# Machine-learning estimates for real and hypothetical materials

tetragonal As3Al(103) (I-42d, no. 122) by an ML model of the study of adsorption in HSE06 (starting from r2SCAN's structures) => adsorption energy of S by HSE06 -0.54 eV
tetragonal Ga2Cu2Ca(103) (I4/mmm, no. 139) by ML-RPBE => adsorption energy of OH by RPBE -0.97 eV
monoclinic Ni9VY24S7(010) (Cm, no. 8) by ML-RPBE => adsorption energy of CO by RPBE -2.39 eV
ThTi4N6 (Cmcm), (130) surface by an ML model of the study of adsorption in HSE06+D4 (starting from r2SCAN's structures) => adsorption energy of O by HSE06+D4 -0.97 eV
CoIrPd6 (Fm-3m), (111) surface by ML-RPBE => adsorption energy of N by RPBE -0.12 eV
cubic Zn3Co2Si(211) (Fd-3m, no. 227) by an ML model of the study of adsorption in HSE06+D4 (starting from r2SCAN's structures) => adsorption energy of O by HSE06+D4 -0.54 eV
orthorhombic ordered MgTe0.8S0.2(010) (Imm2, no. 44) by ML-RPBE => adsorption energy of O by RPBE 0.90 eV
hexagonal Sc2TeNi(10-11) (P63/mmc, no. 194) by ML-RPBE => adsorption energy of H by RPBE -0.73 eV
monoclinic Y6PS5(100) (C2/m, no. 12) by an ML model of the study of adsorption in HSE06+D4 (starting from r2SCAN+rVV10's structures) => adsorption energy of H by HSE06+D4 -0.06 eV
hexagonal Fe9Ti8Sb2(0001) (P-6m2, no. 187) by ML-RPBE => adsorption energy of Cl by RPBE -2.03 eV
tetragonal CdLi2GeSe4(001) (I-42m, no. 121) by ML-RPBE => adsorption energy of H by RPBE 1.19 eV
cubic ordered Hf0.125Ti0.875C(111) (Fm-3m, no. 225) by ML-RPBE => adsorption energy of C by RPBE 1.63 eV